# Learned estimates of DFT results for materials that may not exist (not calculations)

CaYAl6 (Pmm2) was studied in ML-DFT-r2SCAN, where its interband ε2 (5 eV) equals 5.4.

GaZnHfCa (P3m1, #156) was studied in ML-DFT-r2SCAN, where its interband ε2 (5 eV) equals 6.7.

Within ML-DFT-r2SCAN, CuTbSb2 (R3m, #160) is found to have an interband ε2 (5 eV) of 9.

Within ML-DFT-r2SCAN, V2Si4WAu (P4/mmm, #123) is found to have an interband ε2 (5 eV) of 16.

CdCu2Sc3 (P-3m1, #164) was studied in ML-DFT-r2SCAN, where its interband ε2 (5 eV) equals 8.1.

Y2BeNb5 (I4/mcm, #140) was studied in ML-DFT-r2SCAN, where its interband ε2 (5 eV) equals 9.

Within ML-DFT-r2SCAN, Ir2NbZrSr (I-4m2, #119) is found to have an interband ε2 (5 eV) of 12.

Pd13AgGaIn18Ca6 (P-62m, #189) was studied in ML-DFT-r2SCAN, where its interband ε2 (5 eV) equals 5.1.

Within ML-DFT-r2SCAN, Sn9AgNi2 (C222, #21) is found to have an interband ε2 (5 eV) of 4.8.

Within ML-DFT-r2SCAN, Sr2HfO2 (C2/c, #15) is found to have an interband ε2 (5 eV) of 2.0.

W3Mo4Ni4In3V6 (P4/mmm, #123) was studied in ML-DFT-r2SCAN, where its interband ε2 (5 eV) equals 12.

ordered CaMg0.5Zn1.5Al2 (P-4m2, #115) was studied in ML-DFT-r2SCAN, where its interband ε2 (5 eV) equals 4.1.

Within ML-DFT-r2SCAN, Na2InGa3P3Au2 (C2, #5) is found to have an interband ε2 (5 eV) of 8.5.

Within ML-DFT-r2SCAN, Pd2Th (P63/mmc, #194) is found to have an interband ε2 (5 eV) of 11.

LaP2PdRhAu (P63/mmc, #194) was studied in ML-DFT-r2SCAN, where its interband ε2 (5 eV) equals 8.3.

Within ML-DFT-r2SCAN, Ir2PtZn8 (Cmmm) is found to have an interband ε2 (5 eV) of 8.0.